Machine-learning estimates, not calculations

A-type La2O3, Mg substituting for La next to a Cl interstitial; ML-predicted HSE06 (remark: shallow levels aren't counted); position of the -1/-2 level above the VBM 2.87 eV
monoclinic ZrO2, In on Zr's site next to Sr on Zr's site; surrogate HSE06 (remark: shallow levels aren't counted); transition level above valence band (-1/-3) 1.75 eV
wurtzite GaN, copper atom at an interstitial site beside magnesium on the gallium site; surrogate HSE06; charge-conserving binding energy for Mg_Ga(-1) + Cu_i(+1) → Mg_Ga–Cu_i(0) 0.88 eV
CuAu-I ordered InGaAs2 (P-4m2), Na_Ga-S_As complex, an ordered alloy; ML-predicted HSE06; binding energy (Fermi level at the conduction band's bottom) 1.17 eV
beta-Ga2O3, Nb on Ga's site next to Y on Ga's site; surrogate HSE06; complex binding energy, Nb_Ga(+2) + Y_Ga(0) → Nb_Ga–Y_Ga(+2) 0.15 eV
baddeleyite-type HfO2, complex of Sc in place of one Hf atom and an extra, interstitial Fe atom; ML-predicted HSE06; Fermi-level-dependent binding energy at the conduction band's bottom -0.1 eV
SiC (P63mc), Ni interstitial with charge +2, 4H; ML-estimated HSE06; migration barrier 2.43 eV
silicon, Se_Si-H_i complex; ML-HSE06 (remark: shallow levels aren't counted); transition level above valence band (+1/0) 1.04 eV
zinc-blende ZnS (F-43m), Sn substituting for Zn paired with Ti substituting for Zn; ML-HSE06 (remark: shallow levels aren't counted); charge transition level (+2/+1) below the conduction band minimum 1.64 eV
α-quartz SiO2, Al_Si substitution paired with niobium substituting for silicon; surrogate HSE06; binding energy at E_F = mid-gap 1.14 eV
diamond, Si on C's site next to Sn on C's site; estimated HSE06; binding energy for Si_C(0) + Sn_C(0) → Si_C–Sn_C(0) -3.18 eV
AlAs, Ga in interstitial configuration in the +1 charge state, zinc-blende; ML-estimated HSE06; migration barrier 1.18 eV
SnO (P4/nmm), interstitially diffusing As [+3], tetragonal; estimated r2SCAN; migration barrier 0.98 eV
YOF, diffusing N interstitials with charge -1, rhombohedral; ML-estimated HSE06; hopping barrier for long-range diffusion 1.63 eV
bulk 2H-WS2, Mo interstitial, q = +1; ML-estimated r2SCAN; rate-limiting migration barrier 1.17 eV
bulk 2H-WSe2, aluminum replacing a tungsten atom next to niobium in place of one tungsten atom; ML-HSE06; binding energy (Fermi level at mid-gap) -0.64 eV
zinc-blende GaP, 0 state of mobile interstitial Pt; ML-estimated r2SCAN; hopping barrier for long-range diffusion 0.69 eV
hafnon, HfSiO4, Re on the Hf sublattice paired with Ti occupying one Si site at nearest-neighbour distance; ML-HSE06 (remark: shallow levels aren't counted); +3/+2 ionization level above the VBM 1.73 eV
fluorite CaF2, Ti substituting for Ca paired with a Ti_Ca substitution; surrogate HSE06 (remark: shallow levels aren't counted); +4/+3 charge-state transition energy above the VBM 3.56 eV
GeO2 (P3121), Sb interstitial in the +1 charge state, α-quartz; estimated r2SCAN; migration barrier 0.81 eV
anatase TiO2, complex of iron at a titanium site and zinc substituting for titanium; surrogate HSE06 (remark: shallow levels aren't counted); transition level above valence band (0/-1) 1.26 eV
ZB GaAs, S on As's site next to interstitial Li; ML-predicted HSE06; complex binding energy for total charge 0 -0.03 eV
ZnTe (F-43m), Nb on Zn's site next to Ni on Zn's site; ML-estimated HSE06 (remark: shallow levels aren't counted); ε(-1/-2) − E_V 1.93 eV
wurtzite BeO (P63mc), complex formed by substitutional zinc on the beryllium site and the vanadium interstitial; ML-estimated HSE06 (remark: shallow levels aren't counted); transition level ε(0/-1) measured from the VBM 7.26 eV
SiGe, ordered as zinc blende (the real alloy is random), F_Ge-P_Ge pair; estimated HSE06 (remark: shallow levels aren't counted); depth of the 0/-1 level below the CBM 0.07 eV
wurtzite AlN, Mg on Al's site next to Mn on Al's site; ML-HSE06; binding energy (positive if they attract) (Mg_Al(-1) + Mn_Al(-1) → Mg_Al–Mn_Al(-2)) -0.56 eV
α-Al2O3, Ge_Al-Li_Al complex; ML-predicted HSE06; pair binding energy for a Fermi level at the valence band's top -0.21 eV
h-BN, B monovacancy as a nearest neighbour of F occupying one N site; ML-estimated HSE06 (remark: shallow levels aren't counted); transition level above valence band (-1/-2) 4.63 eV
cuprite Cu2O, complex of the Ca-on-Cu substitution and one Al atom in place of a host Cu atom at nearest-neighbour separation; estimated HSE06; neutral complex dissociation energy 0.33 eV
zinc-blende GaSb, complex of a C atom occupying a Sb site and interstitial Mn; ML-HSE06; binding energy, neutral complex from neutral partners 1.06 eV
HfZrO4 (Pc), nearest-neighbor pair of a V_Zr vacancy and a Cd_Hf substitution, an ordered alloy; ML-HSE06 (remark: shallow levels aren't counted); transition level above valence band (0/-1) 1.23 eV
cubic Y2O3 (Ia-3), nearest-neighbour pair of F at a site normally held by O and an extra Na atom between lattice sites; ML-predicted HSE06 (remark: shallow levels aren't counted); transition level above valence band (0/-1) 5.62 eV